Estimates from a network trained on simulations for possibly hypothetical materials (not first-principles results).

Formula	Functional	Electron injection barrier [eV]
Li (110)/SiO₂ (0001) (quartz structure) interface	ML-r²SCAN+rVV10 with HSE06 band edges	0.99
Au (001)/Hf-terminated SrHfO₃ (010) (orthorhombic perovskite type) interface	ML-r²SCAN+rVV10 with HSE06 band edges	3.12
Pb(111) on BaF2(110) (fluorite structure)	ML-r²SCAN+rVV10 with HSE06 band edges	3.76
Ir (111)/BaO-terminated BaSnO₃ (001) (cubic perovskite type) interface	ML-r²SCAN+rVV10 with HSE06 band edges	0.33